Approximate values from a learned model for materials that may not exist

| Crystal | Space group | Case | Method | Remark | Result |
|---|---|---|---|---|---|
| Hf$_2$Si(001) on top of InSe(0001) (P$\bar{6}$m2) | - | - | ML-r2SCAN+rVV10 | this method failed a lab check | W$_{sep}$ 2.19 J/m2 |
| SrGaGe | P3m1 | neutral Sr vacancy, Sr-rich | ML-r2SCAN | - | ΔE$_f$ 2.58 eV |
| Pb$_3$CdS$_4$ | #12 | - | ML-r2SCAN | - | average linear thermal expansion coefficient at room temperature 19.2 ×10⁻⁶ K⁻¹ |
| Ru2SnGe | P4/mmm | (102) surface | ML-r2SCAN | - | energy of hydrogen adsorption with the regularized-restored SCAN (r²SCAN) functional -0.48 eV |